amorphous K0.4Si0.38P0.15Na0.07O1.37 by ML-r2SCAN+rVV10 (remark: a learned potential made the glass) => E 32.0 GPa
PdBi2 on SiGe(110) by ML-r2SCAN with HSE06 band edges (remark: this method failed a lab check) => electron injection barrier 0.77 eV
Ni(111)/ML ZrNCl by ML-r2SCAN+rVV10 => Wad (unrelaxed) 0.39 J/m^2
Ca2NiO4 (Cmce, no. 64), neutral O monovacancy, O-rich by ML-r2SCAN => formation enthalpy 0.75 eV